Machine-learning estimates, not calculations

compound & case & method & remark & transition level above valence band (-3/-5) [eV] \\
\hline
Hf0.5Zr0.5O2 in hafnia's polar orthorhombic form, with Hf and Zr in alternate (001) planes & nearest-neighbour configuration of the Y_Zr substitutional defect and a single Hf vacancy & surrogate HSE06 & shallow levels aren't counted & 2.17 \\